Estimates, from a fitted model

For each compound: ML-estimated band gap energy [eV]; ML-estimated average volume per atom [Å³]; ML-estimated Debye θ [kelvin]
GaSb0.87As0.13: 0.64 27.6 278
Ba5.82Al2SnHg0.18Se11: 2.15 30.0 192
MgZrF6: 9.41 15.60 438
GeSe0.9Sb0.1: 1.00 24.1 223
ZnW0.48Mo0.52O4: 3.46 12.66 346
CoSiN2: 2.24 9.99 699
Hg3DyS4Cl: 2.26 23.9 170
K0.12Cs1.88TeBr6: 2.21 36.1 122
CsSn0.9Ge0.1Br3: 1.81 38.4 137
LuRu0.99Ga0.01O4: 0.50 11.59 429
Cd7P6H4O24: 5.13 11.64 368
RbAg5(PO4)2: 2.66 14.66 222